Rough figures, taken from calculations and perturbed at random

Formula & Space group & Case & Method & Remark & Result \\
\hline
ordered Hf$_{0.5}$Zr$_{0.5}$O$_{2}$ & Pc, monoclinic & $\mathrm{Y_{Zr}}$-$\mathrm{Ta_{Hf}}$, long-range-ordered alloy & approximate HSE06 & - & charge-state transition level (0/1+) referenced to the VBM 0.43 eV \\
cubic In$_{2}$O$_{3}$ & - & $\mathrm{F_{i}}$-$\mathrm{N_{O}}$ & approximate HSE06 & N_O–F_i(0) can rearrange into a lower defect; the host may rearrange around N_O–F_i(0); N_O–F_i can rearrange into a lower defect; F_i can rearrange into a lower defect & binding energy (isolated defects minus complex) for ($\mathrm{N_{O}}$–$\mathrm{F_{i}}$)$^{×}$ formed from $\mathrm{N_{O}}^{•}$ + $\mathrm{F_{i}}$′ 1.13 eV \\